Q: What does ML-r2SCAN+U give for BaSrTiF6 (Pbcn) (remark: without LO-TO splitting)?
A: The highest optical phonon frequency at Γ is 490 cm-1.

Task: estimate the ML-r2SCAN+rVV10 result for Co(Sb10H8N2)(Sb2O4) (C2) (remark: without LO-TO splitting).
Answer: highest optical phonon frequency at Γ 3257 cm-1